# Neural-network predictions for known or invented materials (not simulated directly)

formula  space group  functional  first-order pressure coefficient of the electronic gap [meV/GPa]
MnSnCl6  Fm-3m  ML-r2SCAN+U  -77
PtHfBr4F2  Cc  ML-r2SCAN+rVV10  -108
CdAg2GeTe2S2  C2  ML-r2SCAN+rVV10  54
SnCaAs2  I-42d  ML-r2SCAN+rVV10  38
C8H15N3S  P-1  ML-r2SCAN+rVV10  -69
Mn2AuO6  P-1  ML-r2SCAN+U  2
WNbAlMgN4  Pbcm  ML-r2SCAN meta-GGA  5
ZrCsPO4  P21/c  ML-r2SCAN meta-GGA  20
SrTlAgSe3  Cmcm  ML-r2SCAN+rVV10  45
TiZrCd4O8  C2/m  ML-r2SCAN meta-GGA  20
BeRh2O4  Pnma  ML-r2SCAN meta-GGA  11
Sr2SiSe4  P21212  ML-r2SCAN+rVV10  -25
TiSn3Mo4O20  Pbam  ML-r2SCAN+U  32
CdSr2GeS5  Cmc21  ML-r2SCAN meta-GGA  -2
Ge2Te3O  Cm  ML-r2SCAN+rVV10  -157
Ga2Si6Se9S7  P-3m1  ML-r2SCAN+rVV10  -117
VLaO4  I41/amd  ML-r2SCAN+U  9
Mg3SiNiGeO8  P-1  ML-r2SCAN meta-GGA  18
Al2ZnAs2Se  Cmc21  ML-r2SCAN+rVV10  39
CuGePS  R3m  ML-r2SCAN meta-GGA  32
Li2MgTiO4  P2/m  ML-r2SCAN+rVV10  0
Ba4GeSb4  P-43n  ML-r2SCAN+rVV10  -36
In2SrO4  P42/m  ML-r2SCAN meta-GGA  34